Q: What does ML-r2SCAN+rVV10 give for C34H28F4Mn2N2O8 in P-1, #2?
A: The band-gap shift per unit pressure is -40 meV/GPa.

Q: What does ML-r2SCAN+rVV10 give for ReAuSe2 in Ibam, #72?
A: The band-gap shift per unit pressure is -76 meV/GPa.

Task: estimate the ML-r2SCAN+rVV10 result for NaScSnO4 in Pmc21.
Answer: band-gap shift per unit pressure 46 meV/GPa

Q: What does ML-r2SCAN+rVV10 give for In2BeMg2SeS5 in P1, #1?
A: The band-gap shift per unit pressure is 49 meV/GPa.